{"formula": "cubic FeAgRuSi", "sg": "F-43m", "xc": "ML-r²SCAN", "elastic constant (C44) [GPa]": 71.0}
{"formula": "triclinic sodium disulfate", "sg": "P-1", "xc": "ML-r²SCAN", "elastic constant (C44) [GPa]": 17.6}
{"formula": "monoclinic Ti₂Ni₃Cu₂", "sg": "C2/m", "xc": "ML-r²SCAN", "elastic constant (C44) [GPa]": 90.3}
{"formula": "tetragonal CuGeAs₂", "sg": "I-42d", "xc": "ML-r²SCAN", "elastic constant (C44) [GPa]": 30.5}
{"formula": "tetragonal Ba₄Y₃Mg₆Pd₄PtAu", "sg": "P4/mmm", "xc": "ML-r²SCAN", "elastic constant (C44) [GPa]": 16.2}
{"formula": "rhombohedral Rh₇AsP₃", "sg": "R3m", "xc": "ML-r²SCAN", "elastic constant (C44) [GPa]": 65.2}
{"formula": "tetragonal ZrTi₆In₁₂Sb₂", "sg": "I4/mmm", "xc": "ML-r²SCAN", "elastic constant (C44) [GPa]": 47.9}
{"formula": "monoclinic Y₆AsTe₅", "sg": "C2/m", "xc": "ML-r2SCAN+rVV10", "elastic constant (C44) [GPa]": 53.7}
{"formula": "tetragonal PdAl₄Ge", "sg": "I4₁/amd", "xc": "ML-r²SCAN", "elastic constant (C44) [GPa]": 57.6}
{"formula": "tetragonal Gd₂Hf₃Si₅Ag₆", "sg": "P4/mmm", "xc": "ML-r²SCAN", "elastic constant (C44) [GPa]": 65.5}
{"formula": "Co8Pd3", "sg": "C2/m", "xc": "ML-r²SCAN", "elastic constant (C44) [GPa]": 113.4}
{"formula": "titanium silicocarbide MAX phase", "xc": "ML-r²SCAN", "elastic constant (C44) [GPa]": 160.5}
{"formula": "monoclinic Zr₄Mo", "sg": "C2/m", "xc": "ML-r²SCAN", "elastic constant (C44) [GPa]": 38.6}
{"formula": "monoclinic YSbSe₃", "sg": "P2₁/m", "xc": "ML-r2SCAN+rVV10", "elastic constant (C44) [GPa]": 12.7}
{"formula": "hexagonal LaAu₂Sn", "sg": "P6₃/mmc", "xc": "ML-r²SCAN", "elastic constant (C44) [GPa]": 26.3}
{"formula": "monoclinic La₈Pt₂Zn", "sg": "C2/m", "xc": "ML-r²SCAN", "elastic constant (C44) [GPa]": 18.5}
{"formula": "monoclinic Ca₂AuZn", "sg": "P2₁/m", "xc": "ML-r²SCAN", "elastic constant (C44) [GPa]": 21.9}
{"formula": "hexagonal Zr₄SiN₃", "sg": "P6₃/mmc", "xc": "ML-r²SCAN", "elastic constant (C44) [GPa]": 143.2}
{"formula": "cubic Ti₃CrN₄", "sg": "Pm-3m", "xc": "ML-r²SCAN", "elastic constant (C44) [GPa]": 169.9}
{"formula": "orthorhombic CoBiN", "sg": "Cmmm", "xc": "ML-r²SCAN", "elastic constant (C44) [GPa]": 6.8}
{"formula": "tetragonal CaMnIrSi₂", "sg": "I-4m2", "xc": "ML-r²SCAN", "elastic constant (C44) [GPa]": 90.3}
{"formula": "tetragonal HfW₃", "sg": "I-42m", "xc": "ML-r²SCAN", "elastic constant (C44) [GPa]": 88.6}
{"formula": "RaHf3Tl4Ag4S12", "sg": "P-1", "xc": "ML-r²SCAN", "elastic constant (C44) [GPa]": 17.0}
{"formula": "Ca3Mg2Ga10Bi3Sb2", "sg": "Pmm2", "xc": "ML-r²SCAN", "elastic constant (C44) [GPa]": 21.7}